Surrogate-model predictions for materials that may not exist.

| formula | method | unrelaxed W_sep [J m-2] |
|---|---|---|
| 1L-GaSe/Ru(11-20) | ML-r2SCAN+rVV10 | 1.6 |
| 1L-SnO/Os(0001) | ML-r2SCAN+rVV10 | 2.0 |
| monolayer BiOI on HfTe2 | ML-r2SCAN+rVV10 | 0.2 |
| 1L-PtTe₂/TaC(100) | ML-r2SCAN+rVV10 | 1.0 |
| 1L-SnS/AuIn₂(111) | ML-r2SCAN+rVV10 | 0.6 |
| 1L-Bi₂Se₃/CuZn(110) | ML-r2SCAN+rVV10 | 1.0 |
| 1L-GeSe/IrTe₂ | ML-r2SCAN+rVV10 | 0.4 |
| monolayer Sb2Te3 on Ta2Se | ML-r2SCAN+rVV10 | 0.3 |
| 1L-BiOI/Sb(01-12) | ML-r2SCAN+rVV10 | 0.3 |
| monolayer WSi2N4 on Ag(100) | ML-r2SCAN+rVV10 | 0.4 |
| monolayer ZrSe3 on Au(100) | ML-r2SCAN+rVV10 | 1.0 |
| 1L-HfS₂/RuAl(110) | ML-r2SCAN+rVV10 | 1.6 |
| monolayer ZrS3 on Sn(100) | ML-r2SCAN+rVV10 | 0.4 |
| 1L-InSe/Ti(0001) | ML-r2SCAN+rVV10 | 5.1 |
| 1L-GaS/CuZn(110) | ML-r2SCAN+rVV10 | 0.3 |
| 1L-SnO/NiSi₂(111) | ML-r2SCAN+rVV10 | 0.9 |